# Predictions of a model fitted to DFT for possibly hypothetical materials (not simulated directly)

Calculations on monolayer HfS2 on RhTe2 with ML-r²SCAN+rVV10 yield a unrelaxed work of separation of 0.26 J/m².
Calculations on monolayer phosphorene on Mo(111) with ML-r²SCAN+rVV10 yield a unrelaxed work of separation of 5.60 J/m².
With ML-r²SCAN+rVV10, we obtain for monolayer GaS supported on HfN(100) a unrelaxed work of separation of 1.91 J/m².
Calculations on monolayer MoSe2 supported on TiSe2 with ML-r²SCAN+rVV10 yield a unrelaxed work of separation of 0.28 J/m².
Calculations on monolayer α-In2Se3 (tetrahedral In down) on Ir(111) with ML-r²SCAN+rVV10 yield a unrelaxed work of separation of 0.91 J/m².
Calculations on monolayer Bi2Te3 supported on AuAl2(111) with ML-r²SCAN+rVV10 yield a unrelaxed work of separation of 0.73 J/m².
With ML-r²SCAN+rVV10, we obtain for monolayer SnS2 on HfN(100) a unrelaxed work of separation of 3.77 J/m².
Calculations on monolayer SnO supported on Pt(110) with ML-r²SCAN+rVV10 yield a unrelaxed work of separation of 2.98 J/m².